Output of a DFT surrogate for possibly hypothetical materials (not first-principles results):

formula & symmetry & theory & elastic shear modulus [GPa] \\
\hline
Co2BeZn & P4/mmm & ML-PBEsol & 93 \\
Sr8Zn7Co2Pt2 & Cmmm & ML-r2SCAN+rVV10 & 19.2 \\
Re3InAs5Te & Fmm2 & ML-r²SCAN & 94 \\
Yb$_7$Al$_5$Ge$_8$ & C2/m & ML-r²SCAN & 48.3 \\